Estimates, from a fitted model

# ML-estimated shear modulus [GPa]; ML-estimated enthalpy of formation [eV/atom]; ML-estimated linear thermal expansion coefficient [ppm/°C]; ML-estimated bulk modulus [GPa]; ML-estimated volume per atom [Å³]
HgAs2: 17 0.02 17.7 35 24.6
V2AsB0.8C0.2: 120 -0.66 9.2 190 12.10
Al2H7Na: 15 -0.12 20.0 22 11.11
Cu2AlSc: 51 -0.41 15.8 110 14.83
Cd2Si: 33 0.02 16.2 63 21.9
Sm3Cs2F11: 24 -4.1 19.5 50 17.62
F-43m Ni2ZrCdGe2: 65 -0.54 12.2 140 15.71
Cu0.7V0.3: 59 0.07 13.0 150 12.46
As3Al4: 39 -0.42 10.1 69 21.2
GaRuO3: 80 -1.6 7.8 220 10.09
Ni4Sb7.92Sn4.08: 40 -0.24 13.9 74 22.7
Ge2HfNdOsRh2: 65 -0.8 9.4 160 17.45
Fm-3m Au0.81Zr0.19: 40 -0.39 13.7 160 17.53
Tm23Ho6: 28 -0.09 11.7 44 30.3
TmSiSn: 45 -0.59 13.2 79 21.9
AlLaP2: 40 -1.2 9.7 77 22.6
Ti3Si0.2Ge0.8C2: 130 -0.9 8.8 180 12.21
Mg2.98Ba0.02Sb1.4925Bi0.4975Te0.01: 15 -0.47 21.1 41 26.7
NiH5C6O: 9 -0.08 24.5 16 10.43
Pt5Br: 47 -0.01 10.5 190 16.64
SiBMo: 180 -0.45 7.3 240 11.29
WSi3: 160 -0.25 7.8 200 13.70
LaAu0.1Ni4.9: 59 -0.27 12.0 140 14.42
Zr3La2: 22 -0.07 8.2 52 28.3
Cu2Ga0.09Ge0.91Se3: 22 -0.31 9.6 48 21.7
Dy2Se3O9: 20 -2.1 17.7 38 15.11
NiCaAs2O7: 45 -1.9 10.3 90 12.29
Y0.99Ba0.01CrO3: 110 -3.2 8.9 200 10.93
BiAsSe: 24 -0.20 16.0 52 26.3
Al0.8Co6.32Pt0.44W0.44: 80 -0.14 11.2 200 11.80
CaSm2: 14 -0.03 17.0 26 37.7
Y2Hf2Mn3S13: 30 -1.5 11.6 55 20.6